Estimates, from a fitted model

Columns: ML-estimated band gap [electronvolts]; ML-estimated modulus of rigidity [GPa]; ML-estimated hardness [GPa]; ML-estimated low-frequency dielectric constant
Gd4SiO4 | 0.79 57 7.4 21.3
EuBiP2Se6 | 1.27 14 1.6 16.5
LiNdS2 | 2.97 30 2.6 18.0
BaZr0.8Hf0.2O3 | 4.71 100 9 49.4
Li4.25Na0.75GdMo4O16 | 3.60 29 4.1 8.5
SrMg2Ca2BeSb4 | 0.88 26 3.4 16.8
V2Zn5O10 (P21/c) | 2.91 35 5.4 10.0
Sr2Ni0.3Zn0.7TeO6 | 3.97 49 7.1 14.2
Ba0.2Ca0.8Se | 3.61 31 2.2 10.5
Ba3CuN2S0.3O0.7 | 0.87 22 3.0 23.1
Gd4O4S4Ti | 1.11 48 5.1 28.1
CsBi3(IO2)2 | 2.50 17 1.4 26.0
RbInTe2 (I4/mcm) | 1.84 11 0.9 10.1
Eu5Ge3O12 | 2.74 42 6.6 11.3
CaC6N5H5Ag2 | 3.54 10 2.1 6.2
FeP2O4 | 3.01 30 4.6 7.0
As2FeSe4 | 0.85 16 1.5 18.2
Sb5O7 | 3.35 24 3.1 12.2
LaB2.96Fe0.04C15N9F15 | 4.15 5.8 2.4 3.29
K3.88Rb0.12HgP2 | 1.46 8 1.1 8.6
Co4Sn7S16 | 0.95 26 2.7 18.4
monoclinic SrIr0.95W0.05O3 (C2/c) | 0.43 52 9 17.4
Rb3PW3O13 | 3.34 29 4.1 14.9
Ag2FeCl4 | 2.83 9 0.67 7.5
Li0.5GePb0.4375Hg1.3125S4 | 2.35 17 1.7 19.5
Be2Si | 1.05 110 13 15.0
Cu2.05Mn0.0882Zn0.8918Sn0.99Se4 | 1.06 24 2.3 12.4
CuIn0.47Al0.53Te2 | 1.47 22 2.3 10.8
Ag2Cu2SnS4 | 1.22 18 1.6 12.4
Mn2CuS3 | 1.67 23 2.1 12.2
LiAs3Se5 | 1.43 13 0.9 23.0
Rb2La1.84Mn0.16Ti3O10 | 3.05 59 6.3 64